# Properties predicted by machine learning for materials that may not exist (not simulated directly)

crystalline Ni3Hf on a-HfO2, with 7 interfacial O atoms per nm² / ML-r²SCAN (remark: a learned potential made the glass; this method failed a lab check) / effective work function 4.33 eV
(010)-oriented Ba4GaSi3 surface in Pmm2, No. 25 / ML-RPBE / adsorption energy of H by RPBE -0.43 eV
amorphous Si54Al46 oxide / ML-r²SCAN (remark: a learned potential made the glass) / formation energy -2.99 eV/atom
Rh in Fm-3m, dilute Al solute / ML-r²SCAN / heat of solution from its element -2.01 eV
In0.25Ga0.75Sb/In0.5Al0.5Sb on InAs(001) / ML-HSE06 + SOC (remark: this method failed a lab check) / hole barrier from the first layer into the second 0.16 eV
La2MgGa in Fm-3m, No. 225 / ML-r2SCAN+rVV10 / formation energy -0.38 eV/atom
C9H12N4O in P2_1, No. 4 / ML-r2SCAN+rVV10 / formation energy -0.11 eV/atom
glassy Ge0.9Sc0.1O1.95 / ML-r²SCAN (remark: a learned potential made the glass) / estimated gap with tail states 3.69 eV
(10-10)-oriented Mg12Ti9Ir9Pt8Au2 surface in P31m, No. 157 / ML-r²SCAN / surface energy 1.75 J/m2
Pt3Se2 in Cmcm, No. 63, neutral Pt vacancy (V_Pt), Pt-rich / ML-r²SCAN / formation energy 0.52 eV
Ho4NS3 in Cmmm, (201) surface / ML-r²SCAN / work function 2.13 eV
Sr2Ca4Si3Bi2As4 in P6_3/mmc, No. 194 / ML-r²SCAN / electronic permittivity by r2SCAN 10.5
Sm3O3(PO4) in C2/m, No. 12 / ML-r²SCAN / shear modulus 50 GPa
(010)-oriented Zn2In surface in Cmmm, No. 65 / ML-r²SCAN / work function 4.20 eV
Mn2GeO5 in Pnnm, No. 58, neutral O vacancy (V_O), O-rich / ML-r²SCAN / formation energy 3.21 eV
LaRh2/SiGe(001) Schottky contact / ML-r²SCAN / interface energy -0.64 J/m²
TbCoSO6 in P312, No. 149 / ML-r2SCAN+U / bulk modulus 196 GPa
monoclinic HfTe3(001) on top of orthorhombic YScO3(001) / ML-r2SCAN+rVV10 (remark: this method failed a lab check) / work of separation 0.41 J/m²
V7(BO3)8 in Cmmm / ML-r2SCAN+U / electron effective mass 9.6 m_e
Fm-3m Li2Se(110) on I4/mmm OsAl2(110), fit 3 / ML-r2SCAN+rVV10 (remark: this method failed a lab check) / work of separation 1.17 J/m²
monoclinic ZrMo2O8(001) on top of orthorhombic AlInN2(100) [wurtzite (11-20)] / ML-r2SCAN+rVV10 (remark: this method failed a lab check) / work of separation 1.93 J/m²
melt-quenched amorphous Fe0.67Si0.08B0.25 / ML-r²SCAN (remark: a learned potential made the glass) / density 6.95 g/cm³
Au(111)/ML antimonene junction / ML-r2SCAN+rVV10 / unrelaxed work of separation 0.95 J/m²
P4/nmm LaOCl(001) on F-43m ZnTe(100) / ML-r2SCAN+rVV10 with HSE06 band edges / valence offset (film less substrate) -3.14 eV
glassy Si0.82Mg0.14Sr0.04O1.82 / ML-r²SCAN (remark: a learned potential made the glass) / formation energy -2.93 eV/atom
titanium in P6_3/mmc, No. 194, dilute Zn solute / ML-r²SCAN / heat of solution from its element -0.25 eV
Dy6Ta2IrRuO19 in R-3 / ML-HSE06 with spin-orbit coupling where it matters, averaged at 300 K, over all directions / mean hole mass in HSE06 5.5 mₑ
glassy Ti0.28Na0.05Si0.67 (density 2.387 g/cm³) / ML-r2SCAN+rVV10 (remark: a learned potential made the glass) / Young's modulus 123 GPa
aluminum vanadate in P2_1/c, No. 14, substitutional Si on the Al site (Si_Al) / ML-r2SCAN with HSE06 band edges (remark: further charges may be stable) / transition level above valence band (+1/0) 3.37 eV
amorphous Mo49Mg34Zr17 oxide / ML-r2SCAN+rVV10 (remark: a learned potential made the glass) / Young's modulus 73 GPa
Sr4Eu2C3 in Imm2 / ML-r²SCAN / shear modulus 10.3 GPa
ZrSiTe/ML GaS junction / ML-r2SCAN+rVV10 with HSE06 band edges (remark: this method failed a lab check) / electron barrier 1.33 eV